Task: estimate the ML-r2SCAN result for Zr7Ni2Ge4B3 [P4/nmm, #129].
Answer: reflectance at 450 nm 47 %